Neural-network predictions for possibly hypothetical materials (not calculations):

[ML-r²SCAN] Ca5Au2 (space group P4/mmm): imaginary part of the dielectric function at 633 nm = 9.0
[ML-r²SCAN] Sr4IrCu (space group C2/c): imaginary part of the dielectric function at 633 nm = 10.2
[ML-r²SCAN] NaNb2CO2 (space group P6_3/mmc): imaginary part of the dielectric function at 633 nm = 7.1
[ML-r²SCAN] Zn5Al3 (space group Cmmm): imaginary part of the dielectric function at 633 nm = 21.7
[ML-r²SCAN] CuPd2Si2 (space group C2/m): imaginary part of the dielectric function at 633 nm = 20.1
[ML-r²SCAN] RhPd2Ge2 (space group P-6c2): imaginary part of the dielectric function at 633 nm = 19.9
[ML-r²SCAN] Sc4CuAu2Ga (space group R-3m): imaginary part of the dielectric function at 633 nm = 10.3
[ML-r²SCAN] PtAg2Mg5 (space group Pbam): imaginary part of the dielectric function at 633 nm = 11.2
[ML-r²SCAN] Y3Zn4In2 (space group C2/m): imaginary part of the dielectric function at 633 nm = 13.0
[ML-r²SCAN] BaCoSn (space group P4/nmm): imaginary part of the dielectric function at 633 nm = 11.3
[ML-r²SCAN] AgGaZn6 (space group P-6m2): imaginary part of the dielectric function at 633 nm = 37.4
[ML-r²SCAN] La5W2Ge (space group I-4): imaginary part of the dielectric function at 633 nm = 25.1